ML estimates for real and hypothetical materials

[ML-DFT-HSE06] K3CaCd2Br9 (P-3m1): predicted band gap = 3.38 eV
[ML-DFT-r2SCAN] Dy3ScZn2 (P4/mmm) (remark: 4f levels left out): predicted band gap = 0.00 eV
[ML-r²SCAN+rVV10 with HSE06 band edges] Fm-3m CoSi2(111) on Fm-3m ZrO2(110) (remark: this method failed a lab check): n-type SBH = 0.92 eV
[ML-r²SCAN+rVV10 with HSE06 band edges] P63/mmc Pm(0001) on I4/mcm CsN3(100) (remark: this method failed a lab check; 4f levels left out): n-type SBH = 1.06 eV